ML estimates for real and hypothetical materials (not first-principles results)

tetragonal Ba₂SiO₃F₂ [I4/m] by ML-r2SCAN → effective mass (holes) 5.7 m₀
Li4Cr5Ti3O16 [Cm] by ML-r2SCAN+U → effective mass (holes) 9.4 m₀